Surrogate-model predictions

ML-estimated r2SCAN+rVV10 predicts that V₃Si (100) on ThOTe (001) (remark: this method failed a lab check: work of separation) has a W_sep of 1.17 J m⁻².
ML-estimated r2SCAN+rVV10 gives TiN (100) on YPd₃ (110) a W_sep of 2.35 J m⁻².
ML-estimated r2SCAN+rVV10 predicts that MgAu (100) on BaHI (001) (remark: this method failed a lab check: work of separation) has a W_sep of 0.42 J m⁻².
ML-estimated r2SCAN+rVV10 gives Cu₆Sn₅ (001) on BaI₂ (100) (remark: this method failed a lab check: work of separation) a W_sep of 0.43 J m⁻².
ML-estimated r2SCAN+rVV10 gives Hf₃AlN (021) on ThSe (100) a W_sep of 1.83 J m⁻².
ML-estimated r2SCAN+rVV10 gives P21/c MoO2(100) on P-6m2 GaSe(0001) (remark: this method failed a lab check: work of separation) a W_sep of 0.34 J m⁻².
ML-estimated r2SCAN+rVV10 gives P-6m2 NbN(10-10) on Pm-3m BaSnO3(110) (remark: this method failed a lab check: work of separation) a W_sep of 1.54 J m⁻².
ML-estimated r2SCAN+rVV10 gives Ca₃PN (100) on SnSe (010) (Cmcm) a W_sep of 0.9 J m⁻².